Surrogate-model predictions

Al(111) [Fm$\bar{3}$m] on a Hf$_{3}$AlN(001) [Cmcm] substrate
functional: ML-estimated r2SCAN+rVV10
interfacial work of separation: 2.59 J m⁻²

MoSi$_{2}$(110) [I4/mmm] on a ScSe(100) [Fm$\bar{3}$m] substrate
functional: ML-estimated r2SCAN+rVV10
interfacial work of separation: 1.94 J m⁻²

interface between Ta(110) and BiOCl(001)
functional: ML-estimated r2SCAN+rVV10
remark: this method failed a lab check: a work of adhesion's change between two substrates
interfacial work of separation: 0.72 J m⁻²

Tm(10$\bar{1}$1) [P6$_{3}$/mmc] on a Sm(0001) [P6$_{3}$/mmc] substrate
functional: ML-estimated r2SCAN+rVV10
interfacial work of separation: 2.15 J m⁻²